A fitted model's guesses for possibly hypothetical materials (not first-principles results).

When monolayer ZrS2 on PtTe is calculated with ML-r²SCAN+rVV10, the unrelaxed work of adhesion is 0.29 J/m².
We ran ML-DFT (PBEsol) on the orthorhombic Pd5InAl2 (151) surface in Cmmm and found that its surface energy γ is 1.51 J/m².